# Neural-network predictions for materials that may not exist (not simulated directly)

Ba9Sn3P13Au7 (P21/m) | ML-r2SCAN+rVV10 | shear modulus: 29.6 GPa
C5H6N2O4 (P-1) | ML-r2SCAN+rVV10 | shear modulus: 8.2 GPa
trigonal MgCd₇Hg₂O₁₀ (P312, #149) | ML-r2SCAN+rVV10 | shear modulus: 27.8 GPa
Ni3ZnGa2 (P6/mmm) | ML-DFT (r2SCAN) | shear modulus: 74 GPa